# Approximate values from a learned model

According to ML-r²SCAN with HSE06 band edges, ScIr/AlGaSb2(001) (remark: this method failed a lab check) has an n-type Schottky barrier of 0.43 eV.